Estimated by a model fitted to DFT

Crystal; Theory; Work of separation [J/m²]
HoTl(110) (Pm-3m) deposited on ThN(100) (Fm-3m); ML-estimated r²SCAN+rVV10; 1.8
Zr₃Al₃C₅(0001) (P6₃/mmc) deposited on PdCoO₂(01-15) (R-3m); ML-estimated r²SCAN+rVV10; 3.6
P63/mmc SrAgP(0001) on R-3 MgTiO3(0001); ML-estimated r²SCAN+rVV10; 1.5
I4/mmm Ba2PbO4(110) on R-3m RbLuO2(0001); ML-estimated r²SCAN+rVV10; 0.5
Rb₂Te(110) (Fm-3m) deposited on ZnCN₂(110) (I-42d); ML-estimated r²SCAN+rVV10; 0.6
Cmcm CaTi2O4(001) on Pbcn V2C(111); ML-estimated r²SCAN+rVV10; 2.8
BaAg₅(11-21) (P6/mmm) deposited on Bi₂Ir₂O₇(100) (Fd-3m); ML-estimated r²SCAN+rVV10; 1.9
Ag(100) (Fm-3m) deposited on Co₂MnGa(100) (Fm-3m); ML-estimated r²SCAN+rVV10; 3.3